# Machine-learning estimates for known or invented materials (not calculations)

crystal	symmetry	functional	imaginary part of the interband dielectric function at 1 eV
Al3Rh4B2	P4/mmm, no. 123	ML-DFT-r2SCAN	22.3
La6SiAs2Se3	C2/m, no. 12	ML-DFT-r2SCAN	1.67
Co2Sc2Y2Ge9Sb9	I-4, no. 82	ML-DFT-r2SCAN	29.0
Ga2CuPdLa	I-4m2, no. 119	ML-DFT-r2SCAN	28.6
In2Cu3NiLa2	P3m1, no. 156	ML-DFT-r2SCAN	25.9
Al3CuAu14	Fm-3m	ML-DFT-r2SCAN	19.3
BeMgLa2Ca2Sr2	P1, no. 1	ML-DFT-r2SCAN	33.7
Hf7NaSe11	P-6, no. 174	ML-DFT-r2SCAN	6.7